Values estimated by a neural network (not simulated directly):

Q: What does ML-r2SCAN+rVV10 give for Al0.92P0.08O1.58 glass (remark: a learned potential made the glass)?
A: The ΔEf is -3.15 eV per atom.